formula	symmetry	system	theory	remark	E(0/+) - E_VBM [eV]
NaFeMo3O8	P3m1	iron antisite on the molybdenum site	ML-r2SCAN with HSE06 band edges	further charges may be stable	0.82
calcium molybdenum oxide	C2/m	oxygen vacancy	ML-DD-RSH-CAM	further charges may be stable	5.45
Na2ZnGe2S6	Cc	sulfur antisite on the sodium site	ML-DD-RSH-CAM	further charges may be stable	1.62
SrGeIrO6	P-31c	strontium antisite on the iridium site	ML-HSE	further charges may be stable	0.85
MgZrN2	R-3m	lithium atom occupying a magnesium lattice site	ML-HSE	further charges may be stable	0.01
burnt lime	Fm-3m	magnesium atom occupying a calcium lattice site	ML-r2SCAN with HSE06 band edges	further charges may be stable	0.28
Ba2Mg(BO3)2	R-3m	sodium atom occupying a barium lattice site	ML-r2SCAN with HSE06 band edges	further charges may be stable	0.41
Sr4RhNbO8	Cmmm	oxygen vacancy	ML-HSE	further charges may be stable	1.54
titanium trisulphide	P21/m	zinc atom occupying a sulfur lattice site	ML-HSE	further charges may be stable	0.65
lanthanum orthotantalate	I41/a	chlorine atom occupying an oxygen lattice site	ML-HSE	further charges may be stable	4.56
LaPdIrO6	P-31c	oxygen vacancy	ML-DD-RSH-CAM	further charges may be stable	1.34
ordered ZnGeSb0.5As1.5	C2	germanium vacancy	ML-r2SCAN with HSE06 band edges	further charges may be stable	0.09
lanthanum pyrosilicate	P-1	oxygen vacancy	ML-HSE	further charges may be stable	3.42
lithium metaniobate	R3c	tungsten atom occupying a niobium lattice site	ML-HSE	further charges may be stable	4.24
Ba2GeSe2S2	P21/m	V on Ge's site	ML-r2SCAN+rVV10 with HSE06 band edges	further charges may be stable	1.12
CdSe	F-43m	interstitial Se	ML-HSE	further charges may be stable	0.40
Cu2CdGeTeSe3	Cm	Mg on Ge's site	ML-r2SCAN+rVV10 with HSE06 band edges	further charges may be stable	0.06
LuMgAlO4	Pnma	oxygen vacancy	ML-HSE	further charges may be stable	4.01
CGSe	I-42d	tin atom occupying a gallium lattice site	ML-r2SCAN with HSE06 band edges	further charges may be stable	1.19
Sr2Mg4In6O15	Pnma	indium antisite on the strontium site	ML-r2SCAN with HSE06 band edges	further charges may be stable	2.89
ordered Cs0.5K1.5CuAs	Pm	arsenic vacancy	ML-HSE	further charges may be stable	1.52
BaNa4Mn3AsN3	P-6m2	arsenic vacancy	ML-DD-RSH-CAM	further charges may be stable	1.10
kesterite-type copper magnesium tin selenide	-	zinc atom occupying a copper lattice site	ML-HSE	further charges may be stable	0.99
Cs2PbSnBi2	P212121	bismuth vacancy	ML-r2SCAN with HSE06 band edges	further charges may be stable	0.60